Estimated by a model fitted to DFT

estimated HSE06 gives a complex of Fe in place of one Si atom and an extra, interstitial Li atom in alpha-quartz SiO2 (P3221) (remark: shallow levels aren't counted) a ε(0/-2) above the valence band maximum of 7.36 eV.
ML-estimated hybrid DFT (HSE06) gives F on O's site next to interstitial vanadium (V, which isn't a vacancy) in monoclinic ZrO2 (P21/c) (remark: shallow levels aren't counted) a transition level above valence band (0/-1) of 4.94 eV.
surrogate HSE06 gives a Te atom occupying an O site paired with a vacancy on the Al site in α-Al2O3 (remark: shallow levels aren't counted) a position of the -1/-2 level above the VBM of 3.33 eV.
ML-HSE06 gives a complex of an interstitial Be atom and interstitial N at nearest-neighbour separation in diamond cubic Si (remark: shallow levels aren't counted) a transition level above valence band (+1/-1) of 1.03 eV.